Machine-learning estimates, not calculations

We ran ML-r2SCAN on S_N–V_N pair in ZrN (Fm-3m) (rock-salt) and found that its rate-limiting migration barrier is 3.89 eV.
We ran surrogate HSE06 on interstitial Hf carrying total charge 0 in cuprite Cu2O and found that its long-range migration barrier is 0.9 eV.
When an interstitial Li atom immediately neighbouring one P atom in place of a host Si atom in 3C-SiC is calculated with ML-HSE06, the binding energy with pair and constituents neutral is -0.53 eV.
We ran surrogate HSE06 on the Na_B-P_As pair in zinc-blende BAs and found that its energy released by the reaction Na_B(-1) + P_As(0) → Na_B–P_As(-1) is 0.78 eV.
When the nearest-neighbour configuration of the Al vacancy and a vacancy left by a missing Al atom in theta-Al2O3 (C2/m) is calculated with surrogate HSE06 (remark: shallow levels aren't counted), the +2/+1 thermodynamic level (from VBM) is 0.39 eV.
When Ge on the Si site next to a Mn atom at an interstitial site in silicon is calculated with ML-HSE06 (remark: shallow levels aren't counted), the +2/+1 thermodynamic level (from VBM) is 0.34 eV.
We ran ML-r2SCAN on the Lu interstitial with charge +3 in BN (hexagonal) and found that its kinetic barrier to long-range diffusion is 0.97 eV.
When Cd at a site normally held by Ga adjacent to one F atom in an interstitial position in crystalline InGaZnO4, with Ga and Zn ordered in rows is calculated with ML-predicted HSE06, the binding energy for all-neutral constituents is 0.73 eV.
We ran surrogate HSE06 on B on C's site next to interstitial Be in cubic diamond (C) and found that its pair binding energy (B_C(-1) + Be_i(+1) + h⁺ → B_C–Be_i(+1)) is 1.59 eV.
We ran ML-estimated HSE06 on a B_Y substitution next to selenium at an oxygen site in cubic Y2O3 (Ia-3) (remark: shallow levels aren't counted) and found that its thermodynamic +4/+2 level above the valence band is 0.99 eV.
We ran ML-predicted HSE06 on the Y_In-H_i complex in cubic In2O3 and found that its binding energy (positive if they attract) (Fermi level at the host's own trapped hole's level) is 0.1 eV.
When Sr on the Hf sublattice in the first coordination shell of an extra Be atom between lattice sites in HfZrO4 (Pc) (an ordered alloy) is calculated with ML-HSE06, the charge-conserving binding energy for Sr_Hf(-2) + Be_i(0) → Sr_Hf–Be_i(-2) is 0.43 eV.
We ran ML-HSE06 on the nearest-neighbour configuration of Zr occupying one Ga site and one C atom in place of a host Ga atom in β-Ga2O3 (C2/m) (remark: shallow levels aren't counted) and found that its energy of the +2/0 transition above the valence band top is 3.97 eV.
When substitutional Nb on the Al sublattice next to a Li_i interstitial in wurtzite AlN is calculated with ML-predicted HSE06 (remark: shallow levels aren't counted), the transition level for +2/+1 relative to the VBM is 3.11 eV.
When W at a Si site beside substitutional Sc on the Si sublattice in Si2N2O (Cmc21) is calculated with estimated HSE06 (remark: shallow levels aren't counted), the position of the -2/-3 level above the VBM is 6.55 eV.
We ran surrogate HSE06 on a nearest-neighbor pair of calcium on the lanthanum site and beryllium at a lanthanum site in rhombohedral LaAlO3 (remark: shallow levels aren't counted) and found that its -1/-2 ionization level above the VBM is 0.84 eV.